Estimates for ideal, clean interfaces

At the surrogate r2SCAN+rVV10 level, Bi(0001) deposited on corundum-structured Al$_2$O$_3$(11$\bar{2}$0) (remark: this method failed a lab check: a work of adhesion's change between two substrates) shows an ideal work of separation of 0.37 J m⁻².
At the surrogate r2SCAN+rVV10 level, P63/mmc Be(10-11) on P6/mmm YSi2(11-20) shows an ideal work of separation of 1.95 J m⁻².